{"compound": "AlAsP (P fraction 0.625)/Al0.1875Ga0.8125As0.375P0.625 interface, strained to GaAs (001)", "method": "ML-HSE06+SOC", "remark": "this method failed a lab check", "conduction band offset (Al0.1875Ga0.8125As0.375P0.625 relative to AlAs0.375P0.625) [eV]": 0.36}
{"compound": "Zr4TiCu", "space_group": "P4/mmm", "system": "(210) surface", "method": "ML-r2SCAN meta-GGA", "E_vac − EF [eV]": 3.71}
{"compound": "CuPd(110)/K-ended cubic perovskite-type KMgF3(001) interface", "method": "ML-r2SCAN+rVV10", "remark": "this method failed a lab check", "reversible work per unit area to separate the interface into two free surfaces [J/m2]": 0.39}
{"compound": "Al2SiSe", "space_group": "P-1, No. 2", "system": "(0 0 1) slab", "method": "ML-r2SCAN+rVV10", "VBM depth below vacuum [eV]": 4.97}